Provenance: each value below was estimated by a machine-learned model emulating the named method, and none was calculated or measured. Some random noise has been added.

For the Ba(110)/TiC(110) junction incorporating F at 14.2 atoms per nm² (remark: not checked against measurements), the work of separation at the estimated DFT (r2SCAN) level of theory is 1.0 J/m2.
With exchange and correlation described by estimated DFT (r2SCAN), the solute segregation energy (energy with the dopant at its preferred interface site less that with it in the semiconductor) for the Ge_Si substitutional defect at the Yb3Ge5/Si(111) interface (remark: an idealized interface) is about -0.39 eV.
Estimated hybrid DFT (HSE06) puts the pair binding energy (positive means attraction) for neutral pair from neutral constituents for vanadium on the gallium site complexed with an interstitial carbon atom in zinc-blende gallium monoarsenide (F-43m) at 2.7 eV.
Next is WB(112) coated with Ag(111), with F at 0.88 monolayer coverage at the boundary (remark: not checked against measurements), where estimated DFT (r2SCAN) puts the relaxed interfacial work of separation at 0.6 J/m2.
